Predictions of a model fitted to DFT for possibly hypothetical materials (not calculations):

With ML-hybrid DFT (HSE06), we obtain for Ba2CaO6Rh in Fm-3m, cubic a predicted minimum direct energy gap of 1.24 eV. Calculations on C10H7NAs in P-1, triclinic with ML-r2SCAN+rVV10 yield a predicted minimum direct energy gap of 3.07 eV. With ML-r2SCAN+rVV10, we obtain for Cl5Er2Ga3Ni3S8 in Cc, monoclinic (remark: 4f levels left out) a predicted minimum direct energy gap of 1.28 eV. Calculations on Cl4K2Zn in Pnma, orthorhombic with ML-hybrid DFT (HSE06) yield a predicted minimum direct energy gap of 6.08 eV.